Approximate values from a learned model for known or invented materials (not first-principles results)

With ML-DFT (r2SCAN), we obtain for As in Cu at 900 K a grain boundary segregation free energy of -0.58 eV. With ML-r2SCAN+rVV10, we obtain for C₆H₄CuN₆O₂ (P2₁/m, no. 11) (remark: without LO-TO splitting) a highest phonon wavenumber at q = 0 (without LO–TO splitting) of 3322 cm⁻¹. With ML-DFT (r2SCAN), we obtain for Al₄Pt (P2/c, no. 13) an estimated band-gap energy of 0.00 eV. Calculations on P2O5 (P4/n) with ML-DFT (r2SCAN) (remark: without LO-TO splitting) yield a highest phonon wavenumber at q = 0 (without LO–TO splitting) of 1338 cm⁻¹. Calculations on V₃O₅F (Pmn2₁, no. 31) with ML-DFT (r2SCAN) yield an electrical resistivity at 300 K of 85 μΩ cm. Calculations on rhombohedral Ti₈C₅ (0001)/tetragonal GeO₂ (100) with ML-r2SCAN+rVV10 with HSE06 band edges (remark: this method failed a lab check) yield a barrier height ΦBn of -0.15 eV. Calculations on YZr₃C₄ (C2/m, no. 12) with ML-r2SCAN, quasi-harmonic to first order yield a direction-averaged linear expansion coefficient αL(300 K) computed with the r2SCAN functional of 6.4 ppm/K. With ML-r2SCAN+rVV10, we obtain for P42/mmc PtS(110) on I-4 Cu2ZnSnS4(001), fit 2 (remark: this method failed a lab check) a work of interfacial separation of 1.25 J/m².